# Machine-learning estimates for possibly hypothetical materials (not calculations)

1. amorphous In48Ga21Si15Zn16 oxide: ML-r2SCAN+rVV10 (remark: a learned potential made the glass) density 5.7 g/cm^3
2. CdS0.75Te0.25/Hg0.5Zn0.5S on ZnSe(001): ML-HSE06 + spin-orbit coupling (remark: this method failed a lab check) VBM of the first layer relative to the second layer 0.6 eV